Within ML-r2SCAN, Ba2Bi (space group Pnma) is found to have an interband ε2 (3 eV) of 11.
YIr$_2$Cu$_2$O$_4$S$_2$ (space group I4/mmm) was studied in ML-r2SCAN+rVV10, where its elastic constant (C13) equals 72 GPa.
Within ML-r2SCAN+rVV10 and r2SCAN, Sr$_3$Er$_3$Ag$_3$P$_2$Se$_{12}$ (space group P-1) is found to have a hole polaron binding of 33 meV.
Within ML-r2SCAN+rVV10, MgPt2Ge (space group Pnma) is found to have a density of 12 g/cm³.
Rb$_4$NaTlCd$_4$F$_{14}$ (space group I4mm) was studied in ML-r2SCAN, where its formation energy with spin-orbit coupling equals -2.6 eV/atom.
a LiNbO$_2$(0001)/Sr$_3$Ti$_2$O$_7$(001) junction was studied in ML-r2SCAN+rVV10, where its shortest distance across equals 1.8 Å.
Within ML-r2SCAN, DyPtAs (space group Pnma) is found to have a states at Fermi level of 0.047 per eV per atom.
Within ML-r2SCAN, the (11-1) face of CoO$_2$ (cobalt(IV) oxide) (space group C2/c) is found to have a tensile surface stress averaged over directions of 0.3 N/m.